Compound; Symmetry; Method; E_f [eV atom⁻¹]
Sr₁₆O₁₅Se; Im3̄m, cubic; ML-r2SCAN0; -2.92